Estimates for ideal, clean interfaces

Compound	Theory	W$_{sep}$ [J m⁻²]
6H SiC(0001)A on P-3m1 Li2CeN2(0001)	ML-r²SCAN+rVV10	2.18